A fitted model's guesses for real and hypothetical materials (not simulated directly).

Calculations on intermetallic Ca2LaPt2Al3 (Cm) with ML-r²SCAN yield an imaginary part of the interband dielectric function at 1.25 eV of 24.2.

Calculations on the scandium copper germanide ScCu3Ge2 (P63/mmc) with ML-r²SCAN yield an imaginary part of the interband dielectric function at 1.25 eV of 29.5.

With ML-r²SCAN, we obtain for the lanthanum hafnium zinc nitride La4Hf4Zn2N3 (Cmmm) an imaginary part of the interband dielectric function at 1.25 eV of 25.9.

Calculations on the barium strontium zinc silicide Ba6Sr3Zn11Si12 (C2/m) with ML-r²SCAN yield an imaginary part of the interband dielectric function at 1.25 eV of 15.0.

With ML-r²SCAN, we obtain for Y3ScAg2Sn4Rh (C2/m) an imaginary part of the interband dielectric function at 1.25 eV of 22.9.

Calculations on Ag2Sn6Ir3Ru9 (R3m) with ML-r²SCAN yield an imaginary part of the interband dielectric function at 1.25 eV of 35.1.

With ML-r²SCAN, we obtain for the aluminum germanide AlGe3 (Fm-3m) an imaginary part of the interband dielectric function at 1.25 eV of 20.1.

Calculations on intermetallic Y2Zn3IrRh5 (I4/mmm) with ML-r²SCAN yield an imaginary part of the interband dielectric function at 1.25 eV of 35.8.

Calculations on intermetallic Sr3La (P4/mmm) with ML-r²SCAN yield an imaginary part of the interband dielectric function at 1.25 eV of 21.7.

With ML-r²SCAN, we obtain for Ti6AlC (R-3) an imaginary part of the interband dielectric function at 1.25 eV of 28.8.

Calculations on the manganese terbium rhenium oxide Mn2TbReO6 (Fm-3m) with ML-r²SCAN yield an imaginary part of the interband dielectric function at 1.25 eV of 0.76.

With ML-r²SCAN, we obtain for the yttrium titanium silicide Y3TiSi3 (C2/m) an imaginary part of the interband dielectric function at 1.25 eV of 19.9.

With ML-r²SCAN, we obtain for V6MnGe2 (P-62m) an imaginary part of the interband dielectric function at 1.25 eV of 38.0.

Calculations on NdGa2As2Ir6Au (Pnma) with ML-r²SCAN yield an imaginary part of the interband dielectric function at 1.25 eV of 29.1.

With ML-r²SCAN, we obtain for Ga5Si6 (Immm) an imaginary part of the interband dielectric function at 1.25 eV of 34.4.

Calculations on the tantalum gold oxide Ta3AuO2 (P63/mmc) with ML-r²SCAN yield an imaginary part of the interband dielectric function at 1.25 eV of 29.3.